{"formula": "rhombohedral PbPdB2O6", "sg": "R-3", "case": "(21-34) surface, from the bulk band edges", "xc": "ML-DFT (r2SCAN)", "valence band maximum below the vacuum level [eV]": 6.49}